{"compound": "rhombohedral CuF₃ (copper(III) fluoride)", "space_group": "R-3", "method": "ML-DFT-r2SCAN", "high-frequency dielectric constant ε∞ (r2SCAN)": 5.4}
{"compound": "monoclinic Zn₂Si₅O₁₂", "space_group": "P2₁", "method": "ML-DFT-r2SCAN", "electronic dielectric constant": 2.4}
{"compound": "orthorhombic SrNb₂O₆ (strontium metaniobate)", "space_group": "Amm2", "method": "ML-DFT-r2SCAN", "electronic dielectric constant": 5.1}
{"compound": "triclinic Bi₂AgF₁₂", "space_group": "P-1", "method": "ML-DFT-HSE06", "electronic dielectric constant": 2.6}
{"compound": "orthorhombic CaReO₄I·2H₂O", "space_group": "Cmcm", "method": "ML-DFT-HSE06", "electronic dielectric constant": 3.0}
{"compound": "monoclinic InMgAgS₃", "space_group": "Cm", "method": "ML-DFT-r2SCAN", "high-frequency dielectric constant ε∞ (r2SCAN)": 5.3}
{"compound": "monoclinic CdAg₂SiTeS₃", "space_group": "Cm", "method": "ML-r²SCAN and r²SCAN+rVV10", "electronic dielectric constant": 6.7}
{"compound": "rhombohedral CsHf₂Ta₃O₁₂", "space_group": "R-3c", "method": "ML-DFT-HSE06", "electronic dielectric constant": 3.7}
{"compound": "hexagonal VAlY₃S₇", "space_group": "P6₃", "method": "ML-DFT-HSE06", "electronic dielectric constant": 6.3}
{"compound": "MgTl4Cd7I20", "space_group": "P-1", "method": "ML-DFT-r2SCAN", "electronic dielectric constant": 4.7}
{"compound": "cubic KZnF₃ (potassium zinc fluoride)", "space_group": "Pm-3m", "method": "ML-DFT-HSE06", "electronic dielectric constant": 2.2}
{"compound": "Ca3LaAs3", "space_group": "P213", "method": "ML-DFT-r2SCAN", "electronic dielectric constant": 10}
{"compound": "BaCr2NiRh2O8", "space_group": "Pnnm", "method": "ML-DFT-HSE06", "electronic dielectric constant": 5.4}
{"compound": "monoclinic Ca₃Ru₂O₇ (bilayer calcium ruthenate)", "space_group": "P2/c", "method": "ML-DFT-HSE06", "electronic dielectric constant": 6.8}
{"compound": "ScS2", "space_group": "P-1", "method": "ML-DFT-r2SCAN", "high-frequency dielectric constant ε∞ (r2SCAN)": 7.3}
{"compound": "tetragonal BaC₂ (barium carbide)", "space_group": "I4/mmm", "method": "ML-DFT-r2SCAN", "high-frequency dielectric constant ε∞ (r2SCAN)": 3.4}
{"compound": "BaCaBi2O5", "space_group": "C2/c", "method": "ML-DFT-HSE06", "electronic dielectric constant": 4.4}
{"compound": "TiSiSn2O8", "space_group": "Pmn21", "method": "ML-DFT-HSE06", "electronic dielectric constant": 4.2}
{"compound": "orthorhombic AgTmSe₂", "space_group": "P2₁2₁2₁", "method": "ML-DFT-r2SCAN", "electronic dielectric constant": 7.7}
{"compound": "monoclinic Mo₂Y₄Sr₆Se₉O₉", "space_group": "C2/c", "method": "ML-DFT-r2SCAN", "electronic dielectric constant": 6.0}
{"compound": "monoclinic Cu₃GeO₁₀V₂", "space_group": "P2₁/m", "method": "ML-r²SCAN and HSE06", "electronic dielectric constant": 4.0}
{"compound": "monoclinic ErFr₃I₆", "space_group": "C2", "method": "ML-DFT-r2SCAN", "electronic dielectric constant": 3.1}
{"compound": "Rb2BaSi2O6", "space_group": "P1", "method": "ML-DFT-r2SCAN", "high-frequency dielectric constant ε∞ (r2SCAN)": 2.6}
{"compound": "cubic NaCs₂As₃O₉", "space_group": "P2₁3", "method": "ML-DFT-HSE06", "electronic dielectric constant": 2.4}
{"compound": "orthorhombic Mg₂GeS₄", "space_group": "Cmcm", "method": "ML-DFT-r2SCAN", "high-frequency dielectric constant ε∞ (r2SCAN)": 5.1}
{"compound": "monoclinic LaAlO₃ (lanthanum aluminate)", "space_group": "P2₁/c", "method": "ML-HSE06, on the structure from r²SCAN", "ε∞ (HSE06)": 3.3}
{"compound": "cubic CuPbO₂", "space_group": "Fd-3m", "method": "ML-DFT-r2SCAN", "electronic dielectric constant": 7.6}
{"compound": "trigonal Al₃Mg₂BO₄F₈", "space_group": "P3m1", "method": "ML-DFT-r2SCAN", "high-frequency dielectric constant ε∞ (r2SCAN)": 2.2}
{"compound": "trigonal Al₂Cs₂Sb₂O₇", "space_group": "P-3m1", "method": "ML-DFT-r2SCAN", "electronic dielectric constant": 3.0}
{"compound": "tetragonal Al₂Ir₄Ta₃Sb₃", "space_group": "P-42m", "method": "ML-DFT-r2SCAN", "high-frequency dielectric constant ε∞ (r2SCAN)": 17}
{"compound": "rhombohedral Al₂Ru₃Ta₂", "space_group": "R3m", "method": "ML-DFT-HSE06", "electronic dielectric constant": 23}
{"compound": "monoclinic Cs₂PuO₂Cl₄ (cesium plutonyl chloride)", "space_group": "C2/m", "method": "ML-r²SCAN+rVV10 and HSE06", "electronic dielectric constant": 2.8}